Estimates, from a fitted model

The ML-estimated melting temperature associated with RhNi2 is 1607 K.
Datasheet — Ag3FeSe3
ML-estimated melting temperature ........ 1500 kelvin
Yes — the room-temperature ML-estimated melting point of ScMo2 is 2118 kelvin.